Wherever a method is named below, the value is a machine-learned estimate of what it would give, not a calculation or measurement. Some random noise has been added.

Checked the surrogate HSE06 binding energy (neutral pair relative to its separate neutral parts, positive if bound) for monoclinic ZrO2 containing the Ru_Zr substitutional defect and the H_O substitutional defect as nearest neighbours and got 0.95 eV.
Question: For a single Ba atom replacing Ga next to one S atom in place of a host Sb atom in GaSb, what is the binding energy (separated minus paired, all defects neutral) in surrogate HSE06? Answer: 2.5 eV.
For the segregation energy per dopant atom for a substitutional S atom at the buried interface of La (fcc)-covered Si(110) (remark: an idealized interface), the surrogate r2SCAN value is -4.4 eV.
This section concerns the 1NN complex of Sb occupying one F site with an extra Mo atom between lattice sites in CaF2 (Fm-3m), whose binding energy (energy released when two neutral defects form a neutral pair) in surrogate HSE06 is 4.0 eV.
What does surrogate HSE06 give for the pair binding energy (energy of the isolated neutral defects minus that of the neutral pair) of a pair of adjacent defects in Ge comprising an interstitial B atom and the Au-on-Ge substitution? 1.99 eV.
We consider the Se-on-Ge substitution at the boundary between Ge(111) and a film of TaSi2 (CrSi2 type) (remark: an idealized interface), for which the surrogate r2SCAN segregation energy per dopant atom is about -2.0 eV.
The surrogate HSE06 pairwise binding energy for SiGe, ordered as zinc blende (the real alloy is random) containing the P-on-Ge substitution and an extra C atom between lattice sites as nearest neighbours (remark: all defects neutral) is 2.2 eV.
The surrogate HSE06 prediction for the capture energy (drop in energy on adding one neutral interstitial to the neutral cluster) of interstitial Nb added to a vacancy decorated with two As on adjacent substitutional sites in silicon is about 2.4 eV.
The value we adopt for the surrogate HSE06 binding energy (drop in energy from two distant neutral defects to one neutral pair) of Sc on the Si sublattice and the Ba_Si substitutional defect side by side in Si (Fd-3m) is about 2.9 eV.
In the surrogate HSE06 description of Sc occupying one Ga site in the first coordination shell of a single P vacancy in zinc-blende GaP, the pair dissociation energy (energy needed to split the neutral pair into isolated neutral defects) is about 1.3 eV.
